Estimates for ideal, clean interfaces

## RhSi(111) on a Li(110) substrate
surrogate r²SCAN+rVV10 results
work per unit area to separate the interface into two free surfaces: 2.6 J m⁻²